Calculated results with some random noise added

4H-silicon carbide, Mg_{Si}–Al_{Si} pair
functional: approximate HSE06 hybrid DFT
binding energy E_b for Al_{Si}[−] + Mg_{Si}[+] → (Al_{Si}-Mg_{Si})[0] (positive means attraction): 0.62 eV

monoclinic hafnium oxide, Sc_{Hf}–S_{O} pair
functional: approximate HSE06 hybrid DFT
remark: a level of S_O–Sc_Hf may be missing
binding energy E_b for S_{O}[0] + Sc_{Hf}[−] → (S_{O}-Sc_{Hf})[−] (positive means attraction): 0.2 eV

hexagonal lanthanum oxide, Zr_{La}–F_{O} pair
functional: approximate HSE06 hybrid DFT
binding energy E_b for F_{O}[+] + Zr_{La}[−] → (F_{O}-Zr_{La})[0] (positive means attraction): 0.51 eV

diamond cubic Si (Fd-3m), Ge on Si's site next to interstitial Cr
functional: approximate HSE06 hybrid DFT
binding energy E_b for Ge_{Si}[0] + Crᵢ[+] → (Ge_{Si}-Crᵢ)[+] (positive means attraction): 0.05 eV

theta-alumina (C2/m, monoclinic), Si_{Al}–Si_{Al} pair
functional: approximate HSE06 hybrid DFT
binding energy E_b for neutral defects (positive means attraction): 1.43 eV

hexagonal gallium nitride, Li_{Ga}–F_{N} pair
functional: approximate HSE06 hybrid DFT
binding energy E_b for Fermi level at the conduction band minimum (positive means attraction): 2.18 eV

zinc-blende gallium arsenide (F4̄3m, cubic), Ga_{As}–Cu_{Ga} pair
functional: approximate HSE06 hybrid DFT
remark: Cu_Ga–Ga_As can rearrange into a lower defect
binding energy E_b for neutral defects (positive means attraction): 1.53 eV

monoclinic gallium oxide, V_{Ga}–S_{O} pair
functional: approximate HSE06 hybrid DFT
remark: S_O–v_Ga(+5) may not be converged; S_O–v_Ga can rearrange into a lower defect; S_O(+4) may not be converged; the host may rearrange around S_O(+4); v_Ga(+1) can rearrange into a lower defect; the host may rearrange around v_Ga(+1); v_Ga can rearrange into a lower defect
binding energy E_b for S_{O}[4+] + V_{Ga}[+] → (S_{O}-V_{Ga})[5+] (positive means attraction): 6.64 eV